Machine-learning estimates, not calculations

Q: What does ML-predicted r2SCAN+rVV10 give for Pm-3m TmTl(111) deposited on P6$_{3}$/mmc Os(10-11)?
A: The ideal work of separation (W$_{sep}$) is 3.56 J m-2.

Q: What does ML-predicted r2SCAN+rVV10 give for Pna2$_{1}$ MgSiN$_{2}$(010) deposited on R-3m Sb$_{2}$Te$_{3}$(0001)?
A: The ideal work of separation (W$_{sep}$) is 0.4 J m-2.

Task: estimate the ML-predicted r2SCAN+rVV10 result for Im-3m Li(110) on P63/mmc BN(0001) (remark: this method failed a lab check: work of separation).
Answer: ideal work of separation (W$_{sep}$) 0.19 J m-2

Task: estimate the ML-predicted r2SCAN+rVV10 result for P6$_{3}$/mmc Ta$_{2}$GaC(0001) deposited on Fm-3m ZrB$_{12}$(100).
Answer: ideal work of separation (W$_{sep}$) 4.92 J m-2

Q: What does ML-predicted r2SCAN+rVV10 give for Pm-3m TiIr$_{3}$(110) deposited on I4/mcm W$_{2}$B(101)?
A: The ideal work of separation (W$_{sep}$) is 6.99 J m-2.

Task: estimate the ML-predicted r2SCAN+rVV10 result for Fm-3m TiC(100) deposited on P4$_{2}$/mnm ZnF$_{2}$(100) (remark: this method failed a lab check: work of separation).
Answer: ideal work of separation (W$_{sep}$) 1.37 J m-2

Q: What does ML-predicted r2SCAN+rVV10 give for C2/m TiO(20-1) deposited on Fm-3m SnF$_{3}$(100) (remark: this method failed a lab check: work of separation)?
A: The ideal work of separation (W$_{sep}$) is 2.22 J m-2.

Q: What does ML-predicted r2SCAN+rVV10 give for Pm-3m MgAu(111) deposited on I4/mmm TiAl$_{3}$(001)?
A: The ideal work of separation (W$_{sep}$) is 2.68 J m-2.

Q: What does ML-predicted r2SCAN+rVV10 give for P4$_{2}$/mnm Ti$_{2}$N(111) deposited on Fm-3m ErAs(100)?
A: The ideal work of separation (W$_{sep}$) is 2.39 J m-2.

Task: estimate the ML-predicted r2SCAN+rVV10 result for Fm-3m Ni(111) deposited on F-43m BN(110) (remark: this method failed a lab check: work of separation).
Answer: ideal work of separation (W$_{sep}$) 1.98 J m-2

Task: estimate the ML-predicted r2SCAN+rVV10 result for Pm-3m MgAu(100) deposited on Fm-3m NbN(100).
Answer: ideal work of separation (W$_{sep}$) 2.32 J m-2

Task: estimate the ML-predicted r2SCAN+rVV10 result for R-3m Y2C(0001) on Fm-3m Li3Sb(111) (remark: this method failed a lab check: work of separation).
Answer: ideal work of separation (W$_{sep}$) 0.91 J m-2

Task: estimate the ML-predicted r2SCAN+rVV10 result for I4/mmm TiAl$_{3}$(001) deposited on Fd-3m LiGa(111).
Answer: ideal work of separation (W$_{sep}$) 1.65 J m-2

Task: estimate the ML-predicted r2SCAN+rVV10 result for P63/mcm Ta5N6(0001) on Fm-3m CaF2(111) (remark: this method failed a lab check: work of separation).
Answer: ideal work of separation (W$_{sep}$) 1.23 J m-2

Q: What does ML-predicted r2SCAN+rVV10 give for Immm Na$_{2}$PtO$_{2}$(001) deposited on Pnma TlF$_{3}$(010)?
A: The ideal work of separation (W$_{sep}$) is 2.16 J m-2.

Q: What does ML-predicted r2SCAN+rVV10 give for Fm-3m Pb(100) deposited on I4$_{1}$/amd TiO$_{2}$(101) (remark: this method failed a lab check: work of separation)?
A: The ideal work of separation (W$_{sep}$) is 0.43 J m-2.

Q: What does ML-predicted r2SCAN+rVV10 give for I4/mmm Rb$_{2}$HgO$_{2}$(101) deposited on Cmm2 V$_{2}$MoO$_{8}$(010)?
A: The ideal work of separation (W$_{sep}$) is 0.46 J m-2.

Task: estimate the ML-predicted r2SCAN+rVV10 result for Im-3m Ta(110) on P-3m1 PdTe2(0001).
Answer: ideal work of separation (W$_{sep}$) 2.63 J m-2

Q: What does ML-predicted r2SCAN+rVV10 give for Pm-3m Ba$_{3}$SnO(100) deposited on Fd-3m YRh$_{2}$(110)?
A: The ideal work of separation (W$_{sep}$) is 2.32 J m-2.

Task: estimate the ML-predicted r2SCAN+rVV10 result for the interface between Sc(0001) and zircon-type HfSiO$_{4}$(101) (remark: this method failed a lab check: a work of adhesion's change between two substrates).
Answer: separation work 2.04 J m-2

Q: What does ML-predicted r2SCAN+rVV10 give for I4/mcm CoSn$_{2}$(110) deposited on Cmcm ScSi(111)?
A: The ideal work of separation (W$_{sep}$) is 1.67 J m-2.

Q: What does ML-predicted r2SCAN+rVV10 give for R-3m KDyS2(0001) on Fm-3m Mg2Sn(111)?
A: The ideal work of separation (W$_{sep}$) is 0.71 J m-2.

Q: What does ML-predicted r2SCAN+rVV10 give for Fd-3m Si(110) deposited on R-3m LiRhO$_{2}$(0001)?
A: The ideal work of separation (W$_{sep}$) is 0.63 J m-2.

Task: estimate the ML-predicted r2SCAN+rVV10 result for Fm-3m Li$_{3}$Sb(111) deposited on Cmce KO(111).
Answer: ideal work of separation (W$_{sep}$) 0.84 J m-2